Compound, Symmetry, Case, Method, Remark, Result
monoclinic SrAs2, Pc, "oxygen on the arsenic site (O_As), at the allowed chemical potentials that minimize its formation energy", ML-r2SCAN+rVV10 with HSE06 band edges, further charges may be stable, formation energy with Fermi level in mid gap 1.91 eV
orthorhombic Sr6As3O, Cmc21, -, ML-r2SCAN+rVV10, -, energy of formation -1.53 eV/atom